Machine-learning estimates for real and hypothetical materials (not simulated directly).

When Ba2CuH6 (P21) is calculated with ML-r2SCAN and HSE06, the high-frequency dielectric constant is 4.34.
When Ba3Pd2Zn3 (Cmcm) is calculated with ML-PBEsol + spin-orbit coupling, the bulk resistivity at room temperature is 85 μΩ cm.
When the (111) surface of Tm2Si2O7 (C2/m) (from the bulk band edges) is calculated with ML-r2SCAN (remark: 4f levels left out), the VBM depth below vacuum is 6.78 eV.
When a (100)-oriented surface of Ba2CaSi2O7 (P-42_1m) (from the bulk band edges) is calculated with ML-HSE06, the VBM depth below vacuum is 7.41 eV.
When a cubic Ir(111)/cubic MnS(100) stack is calculated with ML-r2SCAN+rVV10 with HSE06 band edges (remark: this method failed a lab check), the n-type barrier height is 1.39 eV.
We ran ML-r2SCAN on amorphous Ge17Se26Te57 (remark: a learned potential made the glass) and found that its static dielectric constant ε0 is 20.3.
When a (100)-oriented surface of Ba2Na8Ca2Ti3Si3O20 (C2/c) is calculated with ML-r2SCAN+U, the VBM depth below vacuum is 4.70 eV.
We ran ML-r2SCAN+rVV10 on tetragonal SrO2(001) with a tetragonal PdS(001) overlayer (remark: this method failed a lab check) and found that its work of separation W_sep is 0.62 J m⁻².
When MgHCl (Cmc2_1) is calculated with ML-r2SCAN+rVV10, the ΔEf is -1.20 eV atom⁻¹.
When the (111) surface of Ti2O3 (P-4m2) is calculated with ML-r2SCAN, the vacuum work function is 3.06 eV.
When Ti2PTe (R3m) is calculated with ML-r2SCAN, the predicted bandgap is 0.00 eV.
We ran ML-r2SCAN with hybrid band edges on a Sr0.4Be0.6O gate dielectric on 4H-SiC (remark: a learned potential made the glass; this method failed a lab check) and found that its electron barrier height is 0.54 eV.